Surrogate-model predictions

Pm-3m FeCo(110) on P63/m Nb3Se4(11-20) by surrogate r²SCAN+rVV10 => interfacial work of separation 1.77 J m⁻²
Fm-3m ScSe(100) on R-3m NaRhO2(10-14) by surrogate r²SCAN+rVV10 (remark: this method failed a lab check: work of separation) => interfacial work of separation 2.22 J m⁻²